## intermetallic CuAl (space group P4/mmm), Cu_Al–Al_Cu double antisite, charge: 0
ML-r2SCAN results
energy required to interchange two atoms on nearby lattice sites: 0.78 eV

## yttrium magnesium gold oxide (YMgAuO3) (space group P3), Au_Mg–Mg_Au double antisite, charge: 0
ML-r²SCAN+U results
energy required to interchange two atoms on nearby lattice sites: 2.07 eV

## yttrium fluoroselenide (space group P4/nmm), F_Se–Se_F double antisite, charge: 0
ML-r2SCAN results
energy required to interchange two atoms on nearby lattice sites: 2.68 eV

## CaLaCrTiO6 (space group Pc), Cr and Ti on each other's sites, charge: 0
ML-r2SCAN results
energy required to interchange two atoms on nearby lattice sites: 0.20 eV

## bismuth copper gallium selenide (BiCu2GaSe4) (space group I-42m), Se_Cu–Cu_Se double antisite, charge: 0
ML-r²SCAN+rVV10 results
energy required to interchange two atoms on nearby lattice sites: 1.94 eV

## beryllium cadmium selenide (BeCd3Se4) (space group P-43m), Cd_Be–Be_Cd double antisite, charge: 0
ML-r²SCAN+rVV10 results
energy required to interchange two atoms on nearby lattice sites: -0.08 eV

## intermetallic YSr2In (space group Fm-3m), Sr_In–In_Sr double antisite, charge: 0
ML-r2SCAN results
energy required to interchange two atoms on nearby lattice sites: 1.42 eV

## Sc2InS (space group R-3m), Sc and S on each other's sites, charge: 0
ML-r²SCAN+rVV10 results
energy required to interchange two atoms on nearby lattice sites: 5.68 eV

## cadmium beryllium sulfide (CdBeS2) (space group I-42d), Be_Cd–Cd_Be double antisite, charge: 0
ML-r²SCAN+rVV10 results
energy required to interchange two atoms on nearby lattice sites: 0.98 eV

## AlB2-type terbium diboride, B_Tb–Tb_B double antisite, charge: 0
ML-r2SCAN results
energy required to interchange two atoms on nearby lattice sites: 10.43 eV

## lanthanum indium nitride (La3InN2) (space group P63/mmc), La_In–In_La double antisite, charge: 0
ML-r2SCAN results
energy required to interchange two atoms on nearby lattice sites: 2.59 eV

## sodium mercury antimonide (Na4HgSb2) (space group R-3m), Na_Hg–Hg_Na double antisite, charge: 0
ML-r²SCAN+rVV10 results
energy required to interchange two atoms on nearby lattice sites: 1.35 eV

## Ca7InTe7As (space group P63/mmc), Ca and Te on each other's sites, charge: 0
ML-r²SCAN+rVV10 results
energy required to interchange two atoms on nearby lattice sites: 5.89 eV

## Sc2VMn3 (space group P63/mmc), V and Mn on each other's sites, charge: 0
ML-r2SCAN results
energy required to interchange two atoms on nearby lattice sites: 0.02 eV

## SrTi4(AsO4)6 (space group R-3), Sr_Ti–Ti_Sr double antisite, charge: 0
ML-r2SCAN results
energy required to interchange two atoms on nearby lattice sites: 4.38 eV

## ZrCu2 (space group Fd-3m), Cu and Zr on each other's sites, charge: 0
ML-r2SCAN results
energy required to interchange two atoms on nearby lattice sites: 1.35 eV